Surrogate-model predictions

Q: What does ML-HSE give for Hf at the La position adjacent to Hf at the La position in A-La2O3?
A: The pairing energy ((Hf_{La}-Hf_{La}) (q = +2) from Hf_{La} (q = +1) + Hf_{La} (q = +1), isolated defects minus complex) is 0.28 eV.

Task: estimate the ML-predicted HSE result for Sr on Ga's site next to Y on Ga's site in CuAu-I ordered InGaAs2 (P-4m2) (an ordered alloy).
Answer: pairing energy ((Sr_{Ga}-Y_{Ga}) (q = -1) from Sr_{Ga} (q = -1) + Y_{Ga} (q = 0), isolated defects minus complex) -0.11 eV

Task: estimate the ML-estimated HSE result for Li on Ga's site next to W on Ga's site in wurtzite GaN (P63mc).
Answer: pairing energy ((Li_{Ga}-W_{Ga}) (q = +2) from Li_{Ga} (q = -1) + W_{Ga} (q = +3), isolated defects minus complex) 1.83 eV

Task: estimate the estimated HSE result for an O self-interstitial adjacent to an interstitial F atom in low quartz (SiO2).
Answer: pairing energy (neutral pair from neutral constituents, isolated defects minus complex) 1.91 eV

Q: What does ML-predicted HSE give for Ta at the Hf position adjacent to Fe at the Hf position in monoclinic HfO2 (P21/c)?
A: The pairing energy ((Fe_{Hf}-Ta_{Hf}) (q = +2) from Fe_{Hf} (q = +1) + Ta_{Hf} (q = +1), isolated defects minus complex) is -0.18 eV.

Q: What does surrogate HSE give for an interstitial Be atom adjacent to Zr at the Zn position in ZnO?
A: The pairing energy ((Zr_{Zn}-Be_{i}) (q = +2) from Zr_{Zn} (q = +2) + Be_{i} (q = +2) + 2 e⁻, isolated defects minus complex) is -0.76 eV.

Q: What does ML-estimated HSE give for Cr at the C position adjacent to B at the C position in zinc-blende SiC?
A: The pairing energy ((B_{C}-Cr_{C}) (q = -1) from B_{C} (q = -1) + Cr_{C} (q = 0), isolated defects minus complex) is 0.25 eV.

Task: estimate the ML-HSE result for Hf at the Ga position adjacent to Hf at the Ga position in GaSb.
Answer: pairing energy ((Hf_{Ga}-Hf_{Ga}) (q = +2) from Hf_{Ga} (q = +1) + Hf_{Ga} (q = +1), isolated defects minus complex) -0.18 eV